Machine-learning estimates, not calculations

* m-HfO2, complex of Br on the O site and In substituting for Hf: estimated HSE06 binding energy (positive if they attract) (Br_O(+1) + In_Hf(-1) → Br_O–In_Hf(0)) 0.84 eV
* hexagonal GaN, single F atom replacing N as a nearest neighbour of As occupying one Ga site: surrogate HSE06 (remark: shallow levels aren't counted) +4/+2 level relative to the VBM 0.68 eV
* SiC (F-43m), Cr on the C site paired with a C vacancy [-1], 3C: ML-predicted r2SCAN migration enthalpy 4.47 eV
* ZrO2 (P21/c), I_i in the +1 charge state, monoclinic: ML-HSE06 long-range migration barrier 1.74 eV